These calculated values have been blurred a little, so none is exact.

As for AlGaAs2(001) (P-4m2) [zincblende (100)] covered by LaOCl(001) (P4/nmm), the band offset VBM(LaOCl) − VBM(AlGaAs2) with approximate r²SCAN+rVV10 with HSE06 band edges comes out at about -2.44 eV.
In this work, the band offset VBM(CrI3) − VBM(CdS) for CdS(10-10) (P6_3mc) covered by CrI3(0001) (R-3) at the approximate r²SCAN+rVV10 with HSE06 band edges level is 0.3 eV.
Turning to Ba3SiO5(112) (I4/mcm) covered by PbSe(110) (Fm-3m), the approximate r²SCAN+rVV10 with HSE06 band edges band offset VBM(PbSe) − VBM(Ba3SiO5) amounts to 0.39 eV.
Result for P63/mmc MoSe2(0001) on Pbcm PbO(100), approximate r²SCAN+rVV10 with HSE06 band edges level, band offset VBM(MoSe2) − VBM(PbO): 0.02 eV.
In the case of CdGeAs2(100) (I-42d) covered by CaSe(100) (Fm-3m), the band offset VBM(CaSe) − VBM(CdGeAs2) from approximate r²SCAN+rVV10 with HSE06 band edges is about -1.14 eV.
Here the band offset VBM(SrSe) − VBM(Te) for Fm-3m SrSe(100) on P3121 Te(10-10) is given by approximate r²SCAN+rVV10 with HSE06 band edges as about -0.52 eV.
Estimated band offset VBM(Cu2MgSiS4) − VBM(InBr) for InBr(010) (Cmcm) covered by Cu2MgSiS4(010) (Pmn2_1) (approximate r²SCAN+rVV10 with HSE06 band edges): -1.15 eV.
For reference, the approximate r²SCAN+rVV10 with HSE06 band edges band offset VBM(LaAlO3) − VBM(Si3Ge) for Si3Ge(112) (P-4m2) [diamond structure (110)] covered by LaAlO3(110) (Pm-3m) is about -4.7 eV.
The approximate r²SCAN+rVV10 with HSE06 band edges data give the band offset VBM(Mg2Si) − VBM(As2Te3) for As2Te3(001) (C2/m) covered by Mg2Si(111) (Fm-3m) as 0.02 eV.
In this work, the band offset VBM(TeO2) − VBM(BN) for BN(0001) (P6_3/mmc) covered by TeO2(101) (P4_12_12) at the approximate r²SCAN+rVV10 with HSE06 band edges level is about -0.26 eV.
Checked the approximate r²SCAN+rVV10 with HSE06 band edges band offset VBM(BeTe) − VBM(SrBi2Ta2O9) for SrBi2Ta2O9(100) (Cmc2_1) covered by BeTe(100) (F-43m) and got about 2.49 eV.
The approximate r²SCAN+rVV10 with HSE06 band edges prediction for the band offset VBM(CdS) − VBM(RuGe) of P63mc CdS(11-20) on P213 RuGe(100) is -1.32 eV.
What does approximate r²SCAN+rVV10 with HSE06 band edges give for the band offset VBM(YInO3) − VBM(ScPtSb) of ScPtSb(100) (F-43m) covered by YInO3(10-10) (P6_3cm)? about -3.83 eV.
